| compound | symmetry | method | remark | result |
|---|---|---|---|---|
| Ba2AsCl | P-3m1 | ML-r²SCAN+rVV10 shifted to the HSE06 gap | - | efficiency of an ideal solar cell 0.5 μm thick by direct absorption 26 % |
| a-Si16Ta14.8O69.1 | - | ML-r²SCAN+rVV10 | a learned potential made the glass | mean bond length 1.80 Å |
| Hf4ZrCu | P4/mmm | ML-r²SCAN | - | interband ε2 (1.5 eV) 28 |
| HfRh6Te | P4/mmm | ML-r²SCAN | - | resistivity times mean free path 12 ×10⁻¹⁶ Ω m² |
| Ca3ZrAg4 | P4/mmm | ML-r²SCAN | - | Debye temperature 226 K |
| LaZn4In2Sn | R-3m | ML-r²SCAN | - | resistivity times mean free path along worst axis 33 ×10⁻¹⁶ Ω m² |
| Ca3As2Se7 | C2/c | ML-r²SCAN+rVV10 shifted to the HSE06 gap | - | refractive index at 589 nm 3.1 |
| CoGa(111) grown on cubic zirconia(111) | - | ML-r²SCAN+rVV10 | - | interface dipole 0.3 eV |